At the ML-r2SCAN shifted to the HSE06 gap level, CsNaLiSb [P-3m1] shows a long-wavelength refractive index of 2.6.